L10 VPt was studied in ML-DFT (r2SCAN) (remark: without LO-TO splitting), where its highest Γ-point phonon frequency equals 225 1/cm. Within ML-DFT (r2SCAN), Pr2CoTiO6 (space group P21/c) (remark: without LO-TO splitting) is found to have a highest Γ-point phonon frequency of 683 1/cm. K4Sc4SiC3S16 (space group Cc, no. 9) was studied in ML-r2SCAN+rVV10 (remark: without LO-TO splitting), where its highest Γ-point phonon frequency equals 1034 1/cm. RbNaReH9 (space group Pnma, no. 62) was studied in ML-DFT (r2SCAN) (remark: without LO-TO splitting), where its highest Γ-point phonon frequency equals 2113 1/cm. Within ML-r2SCAN+rVV10, NaTe (space group I4/mcm, no. 140) (remark: without LO-TO splitting) is found to have a highest Γ-point phonon frequency of 188 1/cm. AsCrO4 (space group Cmcm, no. 63) was studied in ML-r2SCAN+U (remark: without LO-TO splitting), where its highest Γ-point phonon frequency equals 919 1/cm. La3Ag3As4 (space group I-43d, no. 220) was studied in ML-r2SCAN+rVV10 (remark: without LO-TO splitting), where its highest Γ-point phonon frequency equals 177 1/cm. CaSeO3·6H2O (space group R3, no. 146) was studied in ML-r2SCAN+rVV10 (remark: without LO-TO splitting), where its highest Γ-point phonon frequency equals 3484 1/cm. Within ML-r2SCAN+U, MnSnUO6 (space group P-1, no. 2) (remark: without LO-TO splitting) is found to have a highest Γ-point phonon frequency of 726 1/cm. Within ML-r2SCAN+U, AlWMoO6 (space group Pc, no. 7) (remark: without LO-TO splitting) is found to have a highest Γ-point phonon frequency of 843 1/cm. Within ML-DFT (r2SCAN), LiMoO2(NO4) (space group P21/c, no. 14) (remark: without LO-TO splitting) is found to have a highest Γ-point phonon frequency of 1450 1/cm. Ba2TiSi3O10 (space group P21) was studied in ML-DFT (r2SCAN) (remark: without LO-TO splitting), where its highest Γ-point phonon frequency equals 1104 1/cm. Within ML-DFT (r2SCAN), SrCa2In6O12 (space group P-6) (remark: without LO-TO splitting) is found to have a highest Γ-point phonon frequency of 627 1/cm. Within ML-PBE0, ZnCd2O3 (space group R-3, no. 148) (remark: without LO-TO splitting) is found to have a highest Γ-point phonon frequency of 540 1/cm. LiY2CuSe4 (space group R3m, no. 160) was studied in ML-DFT (r2SCAN) (remark: without LO-TO splitting), where its highest Γ-point phonon frequency equals 308 1/cm. Within ML-DFT (r2SCAN), Ca3CrN4 (space group Pmn21) (remark: without LO-TO splitting) is found to have a highest Γ-point phonon frequency of 873 1/cm.